Estimates, from a fitted model

# ML-estimated effective mass [m0]; ML-estimated ΔH_f [eV/atom]; ML-estimated thermal conductivity [W/(m K)]; ML-estimated average atomic volume [Å³/atom]
Gd4Zr(SeO)4 | 0.55, -2.96, 1.56, 19.44
RbFe2SbTe2Se2 | 1.58, -0.47, 0.92, 29.3
phosphorus pentachloride | 1.77, -0.75, 1.23, 28.0
Zn0.75Be2.25N2 | 0.496, -0.96, 11.1, 8.12
Cd1.45Y0.62In0.48Sn0.45O4 | 0.276, -2.11, 2.68, 13.29
Rb6MnS3Sn4Se5 | 0.65, -0.96, 0.55, 33.1
Mn0.4Mg0.6O | 0.362, -2.69, 9.1, 10.07
Al2Ru2.9Co0.1Si3 | 1.05, -0.64, 7.2, 13.56
CdSiSb2 | 0.053, -0.03, 4.68, 29.2